Learned estimates of DFT results for real and hypothetical materials (not first-principles results):

CsB2O (space group P63/mmc) by ML-HSE06+D3 => predicted E_gap 1.1 eV
trigonal GaZnV2Hf4 (space group No. 157), (2-1-13) face by ML-DFT (r2SCAN) => surface energy γ 2.0 J m⁻²
amorphous Sn42In40Si18 oxide by ML-r2SCAN+rVV10 (remark: a learned potential made the glass) => gravimetric density 6.0 g/cm3
hexagonal Ti10Si3Sb3 (space group No. 189), (0001) face by ML-DFT (r2SCAN) => surface energy γ 1.5 J m⁻²
monoclinic SnPtO (space group No. 4), (100) face by ML-r2SCAN+rVV10 => vacuum work function 4.9 eV
bilayer Ag2IF(H2O) by ML-r2SCAN+rVV10 (remark: this method failed a lab check) => work of adhesion (W_ad) 0.57 J m⁻²
Pm-3m SrTl(110)/P21/m ZrSe3(001) stack by ML-r2SCAN+rVV10 (remark: this method failed a lab check) => ideal work of separation (W_sep) 1.4 J m⁻²
Ba3Ag3Au4F8 (space group Cmmm) by ML-DFT (r2SCAN) => enthalpy of formation -2.2 eV per atom